# Values estimated by a neural network

When Sr2TiOF6 in Cc is calculated with ML-HSE, the static εr is 12.
We ran ML-HSE on SrTi3O7 in Cc and found that its static εr is 45.
When Mg4Cd2SeS5 in P3m1 is calculated with ML-r2SCANh, the static εr is 7.
When chromium indium gallium selenide (Cr4In3Ga3Se15) in C2 is calculated with ML-r²SCAN, the static εr is 14.